Estimated by a model fitted to DFT

Calculations on interstitial Co next to interstitial H in monoclinic HfO2 (space group P21/c) with surrogate HSE06 hybrid DFT (remark: shallow levels aren't counted) yield a (2+/0) level's depth below the conduction band minimum of 2.01 eV.